Machine-learning estimates, not calculations

ML-r²SCAN+rVV10 gives monoclinic ZrO2(110)/cubic FeSi(100) a work of separation of 1.56 J/m².
ML-r²SCAN+rVV10 predicts that orthorhombic BiTi8O7(010)/hexagonal PrBr3(10-10) (remark: this method failed a lab check: work of separation) has a work of separation of 0.58 J/m².
ML-r²SCAN+rVV10 gives hexagonal AgCoO2(10-10)/rock-salt MgO(100) a work of separation of 0.87 J/m².
ML-r²SCAN+rVV10 predicts that hexagonal Re(10-11)/fcc Ag(111) has a work of separation of 3.44 J/m².
ML-r²SCAN+rVV10 predicts that P-3m1 Pr2O3(0001) on C2/m Zn2V2O7(110) has a work of separation of 1.5 J/m².
ML-r²SCAN+rVV10 predicts that AgMg(110) on VB(111) (CrB structure) (remark: this method has passed no lab check, and failed one on pairs that react) has a work of separation of 2.45 J/m².
ML-r²SCAN+rVV10 predicts that cubic RuS2(100)/cuprite Cu2O(110) has a work of separation of 1.12 J/m².
ML-r²SCAN+rVV10 predicts that cubic LuS(100)/orthorhombic PtO2(010) (remark: this method failed a lab check: work of separation) has a work of separation of 5.03 J/m².
ML-r²SCAN+rVV10 predicts that I4/mcm W2B(211) on F-43m CuI(110) (remark: this method failed a lab check: work of separation) has a work of separation of 1.64 J/m².
ML-r²SCAN+rVV10 gives Pnma Co2Si(100) on Pm-3m MgAg(100) a work of separation of 3.03 J/m².
ML-r²SCAN+rVV10 gives rhombohedral Ti8C5(01-12)/kesterite Cu2ZnGeTe4(100) (remark: this method failed a lab check: work of separation) a work of separation of 1.73 J/m².
ML-r²SCAN+rVV10 predicts that fcc Pd(100)/cubic TiW(110) [bcc (110)] has a work of separation of 5.35 J/m².
ML-r²SCAN+rVV10 predicts that Pb(111) on Pt-ended PtCoO2(0001) (delafossite structure) (remark: this method has passed no lab check, and failed one on pairs that react) has a work of separation of 3.54 J/m².
ML-r²SCAN+rVV10 predicts that Fm-3m AcH2(111) on Fm-3m LiI(100) (remark: this method failed a lab check: work of separation) has a work of separation of 0.46 J/m².
ML-r²SCAN+rVV10 gives cubic BaO(100)/cubic IrP3(100) a work of separation of 1.21 J/m².
ML-r²SCAN+rVV10 predicts that cubic BaMoO3(100)/cubic Fe(100) has a work of separation of 4 J/m².
ML-r²SCAN+rVV10 predicts that I4/m Nb5Te4(100) on P4/nmm ZrSiSe(001) has a work of separation of 0.3 J/m².
ML-r²SCAN+rVV10 gives orthorhombic Cr3C2(001)/tetragonal MgSiAs2(101) (remark: this method failed a lab check: work of separation) a work of separation of 2.4 J/m².
ML-r²SCAN+rVV10 gives cubic Si(100)/cubic Cu3TaSe4(110) a work of separation of 1 J/m².
ML-r²SCAN+rVV10 gives Rh(111) on a TaC(001) substrate (remark: this method has passed no lab check, and failed one on pairs that react) a work of separation of 3.9 J/m².
ML-r²SCAN+rVV10 predicts that cubic LaRu2(111)/fcc Pd(111) has a work of separation of 3.6 J/m².
ML-r²SCAN+rVV10 predicts that cubic YP(100)/tetragonal BaWO4(001) (remark: this method failed a lab check: work of separation) has a work of separation of 1.02 J/m².
ML-r²SCAN+rVV10 gives B2 ErMg(111)/hcp Os(10-11) a work of separation of 4.04 J/m².
ML-r²SCAN+rVV10 gives fcc Cu(100)/hexagonal Zr(10-10) a work of separation of 3.56 J/m².